Crystal, Space group, Theory, Plasma frequency ωp [eV]
SnNi₂Mg, P6₃/mmc, ML-r²SCAN, 5.60
LaPdAuGe2, P4/nmm, ML-r²SCAN, 4.86
AuPt₂In₅TiMg₅, I4/mmm, ML-r²SCAN, 4.37
Pt₂BiMg₅Ca₆Sr₄, I4̄m2, ML-r²SCAN, 2.52